Estimates for ideal, clean interfaces

| Formula | Theory | Remark | W_sep [J/m^2] |
|---|---|---|---|
| I4/mmm MoSi2(110) on P21/m ZrTe3(001) | estimated r2SCAN+rVV10 | - | 1.23 |
| film of TiN(001) on NbN(110) | estimated r2SCAN+rVV10 | this method has passed no lab check, and failed one on pairs that react | 2.59 |
| P63/mmc YSF(10-10) on I4/mmm Bi2O2Te(103) | estimated r2SCAN+rVV10 | - | 0.55 |
| Fd-3m HfMo2(111) on P4/mmm FePt(100) | estimated r2SCAN+rVV10 | - | 4.88 |
| Fe(100) with an YB4(100) overlayer | estimated r2SCAN+rVV10 | - | 2.3 |
| AgAlS2(101) with a Ca3WO6(001) overlayer | estimated r2SCAN+rVV10 | - | 1.27 |
| CuRhO2(01-12) with a Pd(100) overlayer | estimated r2SCAN+rVV10 | this method failed a lab check: work of separation | 2.3 |
| LuVO4(110) with an Ag2SeO4(001) overlayer | estimated r2SCAN+rVV10 | - | 0.93 |
| film of Ni(001) on OsB2(210) | estimated r2SCAN+rVV10 | this method has passed no lab check, and failed one on pairs that react | 3.91 |
| Si3Ge(210) [diamond structure (310)] with a KN3(112) overlayer | estimated r2SCAN+rVV10 | - | 1.02 |
| GeAsSe(001) with a RbNdS2(0001) overlayer | estimated r2SCAN+rVV10 | - | 0.27 |
| RuSi(100) with a V3Si(111) overlayer | estimated r2SCAN+rVV10 | this method failed a lab check: work of separation | 4.32 |
| Pm-3m PbTiO3(100) on P-3m1 SnSe2(0001) | estimated r2SCAN+rVV10 | - | 0.45 |
| Pm-3n Nb3Sn(110) on Pm-3m SrTiO3(110) | estimated r2SCAN+rVV10 | this method failed a lab check: work of separation | 2.35 |
| YIr2(110) with a tetragonal YSi2(001) overlayer | estimated r2SCAN+rVV10 | - | 4.32 |
| Fm-3m Au(110) on I4/mcm Fe2B(101) | estimated r2SCAN+rVV10 | - | 2.93 |